formula	symmetry	theory	reflectance (λ = 450 nm) [%]
Cu$_{2}$SbAs$_{3}$	Pm, monoclinic	ML-DFT-r2SCAN	48.9
Ba2LaAg2	P4/mbm	ML-DFT-r2SCAN	47.8
InHg$_{2}$AuSe$_{4}$	I$\bar{4}$2m, tetragonal	ML-r2SCAN+rVV10	28.6
Pd$_{24}$Ag$_{6}$GaMg	Fmm2, orthorhombic	ML-DFT-r2SCAN	57.2